Surrogate-model predictions

At the estimated HSE06 hybrid DFT level, a Mn(i)-Hf(Al) pair in alpha-Al2O3 (remark: shallow levels aren't counted) shows a transition level above valence band (+2/+1) of 4.64 eV.

According to ML-estimated HSE06 hybrid DFT, a W(B)-N(B) pair in h-BN [P63/mmc] has a binding energy (positive if they attract) (N_B(0) + W_B(-1) → N_B–W_B(-1)) of 2.11 eV.

At the ML-predicted HSE06 hybrid DFT level, S on O's site next to Sn on Zn's site in wurtzite ZnO [P63mc] shows a binding energy (positive if they attract) (between neutral defects) of -0.01 eV.

At the surrogate HSE06 hybrid DFT level, a V(W)-I(Se) pair in 2H-WSe2 (remark: shallow levels aren't counted) shows a transition level above valence band (0/-1) of 0.49 eV.

At the ML-estimated HSE06 hybrid DFT level, a N(O)-Lu(Sn) pair in tetragonal SnO shows a binding energy (positive if they attract) (Fermi level at mid-gap) of -0.31 eV.

According to ML-predicted HSE06 hybrid DFT, a V(Al)-K(Al) pair in 2H-AlN has a binding energy (positive if they attract) (K_Al(0) + v_Al(+1) → K_Al–v_Al(+1)) of 3.2 eV.

At the ML-estimated HSE06 hybrid DFT level, a N(i)-Br(Si) pair in beta-SiC shows a binding energy (positive if they attract) (Br_Si(+1) + N_i(-1) → Br_Si–N_i(0)) of 1.69 eV.

According to ML-predicted HSE06 hybrid DFT, a Re(Mo)-Nb(Mo) pair in 2H-MoS2 [P63/mmc] has a binding energy (positive if they attract) (between neutral defects) of 1.35 eV.